Properties predicted by machine learning for known or invented materials

ML-DFT-r2SCAN run on tetragonal intermetallic LaFe4Al8 in I4/mmm finished: resistivity at 300 K = 31.3 μΩ cm
ML-DFT-r2SCAN run on monoclinic ordered Ta0.4Nb0.6W7 in Cm finished: resistivity at 300 K = 5.3 μΩ cm